Estimates, from a fitted model

For each compound: ML-estimated band gap [eV]; ML-estimated atomic volume [Å³ per atom]; ML-estimated elastic modulus E [GPa]; ML-estimated bulk modulus [GPa]
tetragonal Cu2NiWO6 (I4/m) = 2.08 10.87 160 130
Cu0.55Ga0.11Ge0.89S2 = 1.90 20.7 57 45
ScZnAsO = 1.49 15.74 100 90
Cs3Al0.85Ga0.15Te3 = 2.61 45.4 16 12
KNdIrS4 = 1.39 23.3 65 54
Eu2ErNbO7 = 3.24 13.41 190 150
Cs2LiInBr6 = 3.75 33.2 21 17
LiGdS2 (R-3m) = 3.39 20.9 72 50